Estimates, from a fitted model

# ML-estimated modulus of rigidity [gigapascals]; ML-estimated mean atomic volume [Å³]; ML-estimated thermal conductivity [W/(cm K)]
Y6V4O19 | 52 13.20 0.051
GeRh3 | 83 13.79 0.122
Zn20ErCo2 | 51 14.90 0.287
Ti2GaC0.2N0.8 | 112 12.99 0.223
CaSb | 23.3 31.5 0.0209
Mg2YReO6 | 73 11.25 0.0349
Zn0.971Pt0.029 | 41.9 14.95 0.73
Cs2TiSn2O7 | 39.5 16.43 0.0159
BaNbBr7 | 8.2 32.2 0.0054
CeAl0.11Ni4.89 | 66 13.79 0.298
Ti2KSe | 24.9 22.9 0.0315
Pt2Zr3 | 38.7 19.52 0.051
TaF4.6Br0.4 | 8.8 17.14 0.0119
Fm-3m Rh0.97Mo0.03 | 145 13.83 1.01
SNi5 | 65 11.52 0.198
Fm-3m Na0.5K0.5F | 22.0 15.64 0.055
Mn2Co7O3 | 59 10.93 0.144
Zr0.3Ti0.7C0.97 | 178 11.34 0.338
BeO0.96S0.04 | 136 7.56 0.61
Al0.8015Pr0.1414O | 77 12.04 0.080
Be0.75Zn0.25 | 110 9.58 1.15
KCaAs | 14.3 32.0 0.0229
Zr6Ga2Os | 55 20.3 0.099
GaV | 79 14.27 0.192